Surrogate-model predictions

Q: What does ML-estimated HSE06 give for Sb incorporated on the Al sublattice neighboring C incorporated on the Al sublattice in alpha-alumina?
A: The binding energy (C_Al⁺ + Sb_Al²⁺ -> (C_Al–Sb_Al)³⁺, energy released on pairing) is 0.39 eV.

Q: What does surrogate r2SCAN give for interstitial Cr (Cr_i) diffusion in rutile germanium dioxide (triply positive)?
A: The migration barrier is 1.62 eV.

Task: estimate the estimated HSE06 result for F incorporated on the As sublattice neighboring Al incorporated on the Ga sublattice in zinc-blende gallium arsenide.
Answer: binding energy (neutral defects, energy released on pairing) 0.57 eV

Q: What does ML-predicted HSE06 give for Y incorporated on the Sn sublattice neighboring C incorporated on the O sublattice in rutile tin dioxide?
A: The binding energy (neutral defects, energy released on pairing) is 3.08 eV.

Task: estimate the ML-estimated HSE06 result for Re incorporated on the Ga sublattice neighboring Nb incorporated on the Ga sublattice in wurtzite gallium nitride.
Answer: binding energy (Nb_Ga²⁺ + Re_Ga³⁺ -> (Nb_Ga–Re_Ga)⁵⁺, energy released on pairing) -2.38 eV

Task: estimate the estimated r2SCAN result for interstitial N (N_i) diffusion in zinc-blende gallium phosphide (net charge 0).
Answer: migration barrier 1.37 eV

Q: What does ML-HSE06 give for Al on Y's site next to Be on Y's site in cubic Y2O3 (Ia-3) (remark: shallow levels aren't counted)?
A: The (3-/-) defect level above the top of the valence band is 5.52 eV.

Q: What does ML-estimated HSE06 give for the Bi–vacancy pair (E center) in germanium-I?
A: The binding energy (Bi_Ge⁺ + V_Ge⁻ -> (Bi_Ge–V_Ge)⁰, energy released on pairing) is 1.33 eV.

Q: What does ML-HSE06 give for S incorporated on the C sublattice neighboring F incorporated on the C sublattice in 4H-silicon carbide (P6_3mc)?
A: The binding energy (F_C⁺ + S_C²⁺ -> (F_C–S_C)³⁺, energy released on pairing) is 0.16 eV.

Task: estimate the ML-predicted HSE06 result for interstitial Co neighboring Ti incorporated on the Sn sublattice in romarchite (tin monoxide).
Answer: binding energy (Ti_Sn⁰ + Co_i²⁺ -> (Ti_Sn–Co_i)²⁺, energy released on pairing) 0.17 eV

Task: estimate the ML-r2SCAN result for diffusion of Mg-site Cu via Mg vacancies in rock-salt magnesium oxide (singly negative).
Answer: migration barrier 2.24 eV

Q: What does ML-predicted HSE06 give for a Ga monovacancy neighboring I incorporated on the As sublattice in CuAu-I ordered InGaAs2 (P-4m2) (modeled as an ordered alloy)?
A: The binding energy (I_As²⁺ + V_Ga²⁻ -> (I_As–V_Ga)⁰, energy released on pairing) is 1.88 eV.

Q: What does ML-HSE06 give for C migration by the interstitial mechanism in BeO (P63mc) (wurtzite, charge +2)?
A: The migration barrier is 1.78 eV.

Q: What does ML-estimated HSE06 give for Sc incorporated on the Zn sublattice neighboring Mg incorporated on the In sublattice in InGaZnO4 (IGZO) (P2/m) (modeled as an ordered alloy) (remark: shallow levels aren't counted)?
A: The (0/+) defect level above the top of the valence band is 0.16 eV.

Task: estimate the estimated HSE06 result for Se incorporated on the O sublattice neighboring Ni incorporated on the Hf sublattice in monoclinic hafnium oxide (P2_1/c) (remark: shallow levels aren't counted).
Answer: (3-/2-) defect level above the top of the valence band 5.07 eV

Q: What does surrogate HSE06 give for Br on O's site next to Na on Zr's site in HfZrO4 (Pc) (an ordered alloy)?
A: The binding energy (n-type limit, E_F = E_c, energy released on pairing) is 0.53 eV.